Crystal & Symmetry & Functional & Remark & Minimum lattice thermal conductivity [W/(m K)] \\
\hline
hexagonal SrSi$_{6}$In$_{6}$ & P6/mmm & ML-r2SCAN & probably metallic, and in good metals electrons carry most of the heat & 0.602 \\